Neural-network predictions for materials that may not exist

monoclinic Ce<sub>2</sub>Ti<sub>2</sub>O<sub>7</sub> (space group C2/m); ML-r2SCAN+U; estimated direct-gap volume deformation potential a<sub>V</sub> 3.95 eV